Crystal	Method	Remark	Separation work [J/m²]
Ag (001) coating on ZnTiO<sub>3</sub> (10−14)	ML-r2SCAN+rVV10	this method failed a lab check	0.8
Rh (111) coating on MoSi-terminated Mo<sub>3</sub>Si (001)	ML-r2SCAN+rVV10	this method failed a lab check	4.8
Bi(0001) on Al-ended Ta2AlC(0001) (211 MAX structure)	ML-r2SCAN+rVV10	this method failed a lab check	1.0
Al<sub>3</sub>Sc (111) coating on N-terminated Ta<sub>2</sub>N (11−21)	ML-r2SCAN+rVV10	this method failed a lab check	2.5
Nb (110) coating on WSi<sub>2</sub> (001)	ML-r2SCAN+rVV10	this method failed a lab check	4.5
Os (0001) coating on MgAl<sub>2</sub>O<sub>4</sub> (001)	ML-r2SCAN+rVV10	this method failed a lab check	0.9
Y (0001) coating on WC-terminated W<sub>2</sub>C (110)	ML-r2SCAN+rVV10	this method failed a lab check	3.9
Pd (111) coating on Ta<sub>3</sub>N<sub>5</sub> (011)	ML-r2SCAN+rVV10	this method failed a lab check	1.9